Output of a DFT surrogate for materials that may not exist

Zn4Cd2Si3Ge3Sb12 in P2_1, monoclinic by ML-r²SCAN => ε_∞ (r2SCAN) 15.9
Ti6BN5 in R3m, rhombohedral by ML-r²SCAN => G-modulus 190 GPa